Note: every value here is a machine-learned estimate of the named method's result; none was calculated or measured. Some random noise has been added.

The value we adopt for the surrogate r2SCAN segregation energy per atom (most stable interface position minus a position inside the semiconductor) of an interstitial Au atom at the interface of Si(001) with an overlayer of Lu (remark: an idealized interface) is -3.3 eV.
With surrogate r2SCAN+rVV10, the relaxed work of separation (cost per unit area of detaching the film, with the impurity on the more favourable face) for anti-CdI2-type Ta2C(0001) covered first with 2.8e14 C atoms per square centimetre and then with Al3Sc(111) (remark: this method has passed no lab check, and failed one on pairs that react) is 3.91 J/m².
As for Hf(0001)/CoSi(001) (FeSi structure) with Mg at 1.67 monolayer coverage between film and substrate (remark: this method has passed no lab check, and failed one on pairs that react), the relaxed separation energy per unit area with surrogate r2SCAN+rVV10 comes out at 2.9 J/m2.
Estimated interface segregation energy (lowest-energy interface site minus semiconductor bulk site) for interstitial Na at the buried interface of WB-covered Si(110) (remark: an idealized interface) (surrogate r2SCAN): -2.1 eV.
With surrogate r2SCAN, the interfacial work of separation for an overlayer of Ru(0001) on quartz-type GeO2(0001) with F at a coverage of 0.62 ML at the buried interface (remark: not checked against measurements) is about 0.0 J/m2.
We report the surrogate HSE06 pair binding energy (energy of the isolated neutral defects minus that of the neutral pair) for Ta at a site normally held by Te in the first coordination shell of the Y-on-Te substitution in monolayer MoTe2 as about 0.43 eV.
Entry for an overlayer of Nb(110) on tetragonal zirconia-type HfO2(101) with 10.4 atoms/nm² of N at the buried interface (remark: not checked against measurements): surrogate r2SCAN relaxed work of separation (cost per unit area of detaching the film, with the impurity on the more favourable face) = 1.4 J/m².
The dopant segregation energy (positive if the dopant prefers the semiconductor interior to every interface site) that surrogate r2SCAN assigns to a single C interstitial at the plane of contact between Ni3Sb and Si(001) (remark: an idealized interface) is about -2.1 eV.
For a pair of adjacent defects in SiGe, ordered as zinc blende (the real alloy is random) comprising a single Sb atom replacing Si and one vanadium atom in an interstitial position (remark: all defects neutral), the pairwise binding energy expected from surrogate HSE06 is 0.0 eV.
Within surrogate r2SCAN+rVV10, the relaxed separation work for NiAl(110)/HfO2(111) (baddeleyite structure) with a sheet density of 2.1e14 Cr atoms per cm² between film and substrate (remark: this method failed a lab check: a work of adhesion's change between two substrates) comes to 1.3 J/m².
With the surrogate r2SCAN functional, the bulk-to-interface transfer energy (dopant energy at the best interface site minus that in the semiconductor) for substitutional Te at the boundary between Si(110) and a film of TiPt3 (relaxed from COD 1539263) (remark: an idealized interface) works out to about -2.47 eV.
We consider one Sb atom in place of a host Si atom at the interface that SiGe(001) forms with amorphous Y2O3 (remark: an idealized interface; a learned potential made the glass), for which the surrogate r2SCAN interfacial segregation energy (energy at the preferred interface site, taking the semiconductor interior as zero) is about -0.36 eV.
Turning to Au at an interstitial site with O at an interstitial site as its nearest neighbour in bulk hexagonal BN, the surrogate HSE06 neutral complex binding energy amounts to 1.8 eV.
For an extra B atom between lattice sites adjacent to an extra C atom between lattice sites in fluorite CeO2, the binding energy (neutral pair relative to its separate neutral parts, positive if bound) expected from surrogate HSE06 is about 3.2 eV.
